Neural-network predictions for materials that may not exist (not simulated directly)

When Ti55Cu22Mo13B10 metallic glass is calculated with ML-r²SCAN (remark: a learned potential made the glass; the modulus is about 15% above a fully relaxed glass's), the tensile modulus is 111 GPa.

We ran ML-r2SCAN+rVV10 on a-(SnO2)0.76(TeO2)0.24 (remark: a learned potential made the glass) and found that its tensile modulus is 100 GPa.

We ran ML-r2SCAN+rVV10 on a-(Nb2O5)0.818(ZrO2)0.182 (remark: a learned potential made the glass) and found that its tensile modulus is 70 GPa.

We ran ML-r2SCAN+rVV10 on amorphous Si65Mg14Al11B10 oxynitride with 35% N (remark: a learned potential made the glass) and found that its tensile modulus is 126 GPa.